Machine-learning estimates, not calculations

ML-r2SCAN+rVV10 predicts that the I4_1/amd Mo2N (100)/P-3m1 Ta2C (01-11) interface has a work of separation W_sep of 4.32 J/m².
ML-r2SCAN+rVV10 predicts that Pm-3m CoAl(110) on Im-3 IrAs3(110) (remark: this method failed a lab check: work of separation) has a work of separation W_sep of 2.54 J/m².
ML-r2SCAN+rVV10 gives P4/mmm Ba2Nb5O9(001) on R-3c AlF3(11-20) (remark: this method failed a lab check: work of separation) a work of separation W_sep of 1.13 J/m².
ML-r2SCAN+rVV10 predicts that the Fm-3m Pd (111)/Im-3m Fe (100) interface has a work of separation W_sep of 4.05 J/m².
ML-r2SCAN+rVV10 predicts that the Fm-3m Pt (100)/P-4m2 InGaSb2 (100) [zincblende (110)] interface (remark: this method failed a lab check: work of separation) has a work of separation W_sep of 3.26 J/m².
ML-r2SCAN+rVV10 gives the Cmce CoGe2 (111)/Fm-3m ScSe (100) interface a work of separation W_sep of 1.58 J/m².
ML-r2SCAN+rVV10 predicts that the R-3m PdCoO2 (01-15)/R-3m Sb (0001) interface has a work of separation W_sep of 1.77 J/m².
ML-r2SCAN+rVV10 predicts that the Fm-3m ErAs (100)/Pm-3m Ti3InN (110) interface has a work of separation W_sep of 2.59 J/m².
ML-r2SCAN+rVV10 gives the Pmmn Cu3Al (100)/Pnma Ni3B (010) interface a work of separation W_sep of 4.32 J/m².
ML-r2SCAN+rVV10 predicts that Pm-3m Ba3SnO(110) on Fm-3m LaMg3(100) has a work of separation W_sep of 0.93 J/m².
ML-r2SCAN+rVV10 gives the C2/m TaAs2 (20-1)/Cmcm ZrGe2 (010) interface a work of separation W_sep of 2.4 J/m².
ML-r2SCAN+rVV10 gives the Pm-3m TbHg (110)/P6/mmm LaCu2 (10-11) interface a work of separation W_sep of 2.08 J/m².